Approximate values: calculated results with some random noise added.

The approximate HSE06 (VASP, unrelaxed, k points: 2) number for the ΔSBH for electrons of B for Si in plane 4 (site 1, with 4 Si as neighbours) at a contact of amorphous Ti0.50Si0.50 on Si, sample 26 is about 0.6 eV.
Next is Ni$_{\mathrm{i}}$ diffusion in ZnO (#186, wurtzite, q=+2, unpaired electrons: 2), where approximate DFT (r2SCAN) puts the migration energy for two-dimensional diffusion in the (0 0 1) plane at 1.00 eV.
What does approximate r2SCAN (Ansatz, on a learned potential's structure, coarse mesh) give for the segregation energy normalised per defect of the Ru (20$\bar{2}$1) grain boundary with C at interstitial site 1? about -1.2 eV.
For Na$_{\mathrm{i}}$ diffusion in Si (#227, diamond-cubic, q=+1), the migration energy (E$_m$) for three-dimensional transport at the approximate hybrid DFT (HSE06) level of theory is about 1.78 eV.
Approximate hybrid DFT (HSE06) predicts the highest TS energy among impurity hops for Ga migration by the vacancy mechanism in MgO (Fm-3m, rock-salt, on Mg's site, paired with a vacancy of Mg, charge -1) to be 1.4 eV.
Checked the approximate hybrid DFT (HSE06) E$_{bind}$ (neutral pair from neutral constituents, energy cost of separating the pair) for the (N$_{\mathrm{Se}}$ + P$_{\mathrm{Se}}$) complex in 2H-WSe$_2$ and got 0.6 eV.
Note on P4/nmm NdOCl(001) on P-4m2 CdZnTe2(001) [zincblende (100)] (remark: 4f levels left out): E$_c$(NdOCl) - E$_c$(CdZnTe$_2$) with approximate r2SCAN+rVV10 with HSE06 band edges is about 1.66 eV.
The p-type barrier height for a film of crystalline ZrAlN$_2$ on ZrO$_2$, with 2 interfacial O atoms per nm² (remark: a learned potential made the glass; doubtful), according to approximate r2SCAN with HSE06 band edges, is about 4.52 eV.
The short answer is that the approximate hybrid DFT (HSE06) E$_{bind}$ (neutral pair from neutral constituents, energy cost of separating the pair) for the (Ge$_{\mathrm{Al}}$ + Hf$_{\mathrm{Al}}$) complex in wurtzite AlN is about 1.6 eV.
The approximate HSE06+SOC prediction for the E$_v$(In$_{0.375}$Al$_{0.625}$Sb) - E$_v$(In$_{0.75}$Ga$_{0.25}$Sb) of In$_x$Al$_{1-x}$Sb (x = 0.375)/In$_x$Ga$_{1-x}$Sb (x = 0.75) on InAs$_{0.25}$Sb$_{0.75}$(001) is about -0.23 eV.
The entry for a ZrSiS(001)/SrAg$_5$(10$\bar{1}$0) stack records the approximate r2SCAN+rVV10 work of separation as 0.89 J/m^2.
The p-type barrier height that approximate r2SCAN with HSE06 band edges assigns to GaN(000$\bar{1}$) covered by HfPt$_3$ (remark: this method failed its lab check) is about 2.5 eV.
Turning to the (Al$_{\mathrm{C}}$ + O$_{\mathrm{C}}$) complex in C (#227) (remark: Al_C–O_C(-3) may not be converged; at or just beyond a band edge in HSE06), the approximate hybrid DFT (HSE06) trap depth E$_c$ − E$_t$ (3−/2−) amounts to 0.16 eV.
This section concerns Mg$_{\mathrm{Si}}$ in beta-Si$_3$N$_4$ (#176), whose trap level E$_t$ − E$_v$ (1−/0) in approximate PBE0 is about 0.9 eV.
When the (N$_{\mathrm{O}}$ + Y$_{\mathrm{Zr}}$) complex in baddeleyite (ZrO$_2$) (remark: N_O–Y_Zr(+6) has rearranged away from the named sites; the host may rearrange around N_O–Y_Zr(+6); N_O–Y_Zr(+6) may not be converged) is treated with approximate hybrid DFT (HSE06), the trap level E$_t$ − E$_v$ (4+/6+) is 0.8 eV.
Checked the approximate DFT (r2SCAN) lowest energy found at a separation of 4.2 Å relative to the nearest-neighbor pair (charge state -4) for the (C$_{\mathrm{O}}$ + Sr$_{\mathrm{Hf}}$) complex in ordered Hf$_{0.5}$Zr$_{0.5}$O$_2$ (#7, ordered alloy) and got -0.88 eV.
The approximate hybrid DFT (HSE06) prediction for the E$_{bind}$ (neutral pair from neutral constituents, energy cost of separating the pair) of the (N$_{\mathrm{Te}}$ + V$_{\mathrm{Zn}}$) complex in zinc blende ZnTe (remark: N_Te–v_Zn can rearrange into a lower defect) is 0.35 eV.
For hexagonal BN(0001) on a NbFeSb(110) substrate, the E$_c$(BN) - E$_c$(NbFeSb) at the approximate r2SCAN+rVV10 with HSE06 band edges level of theory is about 1.73 eV.
